Within ML-r2SCAN, Zr3Ta9FeWAu (space group P1) is found to have a transverse sound speed of 2.10 km/s.
Within ML-r2SCAN, AgZnF5 (space group P-1) (temp. 300 K) is found to have a frequency below which heat is carried (90%) of 209 cm-1.
Within ML-r²SCAN+rVV10 with HSE06 band edges, P63/mmc C(0001) on P-4m2 CdZnTe2(100) [zincblende (110)] (remark: this method failed a lab check) is found to have a hole barrier of 0.85 eV.
Mo6O5Ge (space group Cmmm) was studied in ML-r2SCAN, where its longitudinal sound speed equals 6.10 km/s.
Within ML-r²SCAN with spin–orbit coupling, C14H16Cl2N2O6 (space group P-1) is found to have a valence spin splitting coefficient α of 0.0000 eV Å.
B13H16O2 (space group P-6m2) was studied in ML-r²SCAN+rVV10 shifted to the HSE06 gap, where its birefringence at 589 nm equals 0.056.
Within ML-r2SCAN, AuWPdPt (space group P4mm) is found to have a permittivity at 633 nm (ε1) of -7.7.
Within ML-r2SCAN, Ta5Co (space group Cmmm) is found to have an interband ε2 (3 eV) of 17.4.